Estimated by a model fitted to DFT

## orthorhombic IrSi(010)/hexagonal V2AlC(0001) junction
ML-r2SCAN+rVV10 results
work of separation: 4.96 J/m²

## rhombohedral KHoS2(0001)/cubic Mg2Si(111) junction
ML-r2SCAN+rVV10 results
work of separation: 0.31 J/m²

## cubic ZnTe(100)/orthorhombic Sc2S3(001) junction
ML-r2SCAN+rVV10 results
work of separation: 0.53 J/m²

## monoclinic YNbO4(22-1)/ε-GaSe(0001) junction
ML-r2SCAN+rVV10 results
work of separation: 0.3 J/m²

## TiO2(110) [P42/mnm]/cubic CdS(110) junction
ML-r2SCAN+rVV10 results
work of separation: 0.35 J/m²

## hexagonal CdS(10-10)/rhombohedral Sr2NI(10-14) junction
ML-r2SCAN+rVV10 results
work of separation: 0.67 J/m²

## monoclinic ScNbO4(010)/tetragonal MnF2(100) junction
ML-r2SCAN+rVV10 results
work of separation: 0.9 J/m²

## YF3(001) with a Sr(001) overlayer
ML-r2SCAN+rVV10 results
remark: this method failed a lab check: a work of adhesion's change between two substrates
work of separation: 0.77 J/m²

## W5Si3-type V5Si3(100)/tetragonal Li2CN2(101) junction
ML-r2SCAN+rVV10 results
remark: this method failed a lab check: work of separation
work of separation: 1.17 J/m²

## body-centered cubic Li(111)/tetragonal TiGa3(101) junction
ML-r2SCAN+rVV10 results
work of separation: 2.1 J/m²

## body-centered cubic Ta(100)/hexagonal Re(10-10) junction
ML-r2SCAN+rVV10 results
work of separation: 5.36 J/m²

## CaF2-type NiSi2(111)/hexagonal Ta3AlC2(0001) junction
ML-r2SCAN+rVV10 results
work of separation: 3.86 J/m²

## orthorhombic YSi(111)/cubic Li2S(110) junction
ML-r2SCAN+rVV10 results
remark: this method failed a lab check: work of separation
work of separation: 0.66 J/m²

## Cmcm CaAg(010) on P63/mmc Ho(0001)
ML-r2SCAN+rVV10 results
work of separation: 1.54 J/m²

## orthorhombic IrGe(011)/monoclinic Sc2Si2O7(010) junction
ML-r2SCAN+rVV10 results
remark: this method failed a lab check: work of separation
work of separation: 1.01 J/m²

## orthorhombic ZrPtGe(001)/hexagonal Be(0001) junction
ML-r2SCAN+rVV10 results
work of separation: 3.21 J/m²

## Ta2B(101) with an Al3Sc(111) overlayer
ML-r2SCAN+rVV10 results
remark: this method has passed no lab check, and failed one on pairs that react
work of separation: 3.73 J/m²

## Cmcm Hf3AlN(010) on I-42d SiO2(101)
ML-r2SCAN+rVV10 results
remark: this method failed a lab check: work of separation
work of separation: 3.05 J/m²

## inverse perovskite Ti3InN(111)/tetragonal BaNb4O6(001) junction
ML-r2SCAN+rVV10 results
work of separation: 2.31 J/m²

## tetragonal GeO2(100)/tetragonal CdGeAs2(110) junction
ML-r2SCAN+rVV10 results
work of separation: 0.52 J/m²

## cubic C(110)/rhombohedral AlF3(11-20) junction
ML-r2SCAN+rVV10 results
work of separation: 0.32 J/m²

## cubic MgAu(111)/cubic SrTl(110) junction
ML-r2SCAN+rVV10 results
work of separation: 1.72 J/m²

## tetragonal Zr5Te4(110)/monoclinic As2Te3(001) junction
ML-r2SCAN+rVV10 results
remark: this method failed a lab check: work of separation
work of separation: 0.72 J/m²

## R-3m PdCoO2(0001) on I41/amd Sn(100)
ML-r2SCAN+rVV10 results
work of separation: 3.79 J/m²

## NiSi2(110) with a Pt(111) overlayer
ML-r2SCAN+rVV10 results
remark: this method has passed no lab check, and failed one on pairs that react
work of separation: 4.19 J/m²

## tetragonal MnIr(110)/cubic PtAl(111) junction
ML-r2SCAN+rVV10 results
work of separation: 3.96 J/m²

## body-centered cubic K(100)/orthorhombic ZnAs(001) junction
ML-r2SCAN+rVV10 results
remark: this method failed a lab check: work of separation
work of separation: 0.83 J/m²

## orthorhombic Nb3B4(001)/hexagonal WS2(0001) junction
ML-r2SCAN+rVV10 results
remark: this method failed a lab check: work of separation
work of separation: 1.41 J/m²

## tetragonal Zr5Te4(100)/rhombohedral Bi2Te3(0001) junction
ML-r2SCAN+rVV10 results
remark: this method failed a lab check: work of separation
work of separation: 0.36 J/m²

## P4/nmm Bi2OS2(001) on Fm-3m SnTe(100)
ML-r2SCAN+rVV10 results
work of separation: 0.36 J/m²

## WO2(100) with a Ca(111) overlayer
ML-r2SCAN+rVV10 results
remark: this method has passed no lab check, and failed one on pairs that react
work of separation: 2.12 J/m²

## cubic LuRh2(100)/tetragonal FeNi(001) junction
ML-r2SCAN+rVV10 results
work of separation: 4.09 J/m²